## amorphous Mo62N34Fe4
ML-r²SCAN results
remark: a learned potential made the glass
formation energy per atom (E_form): -0.1 eV per atom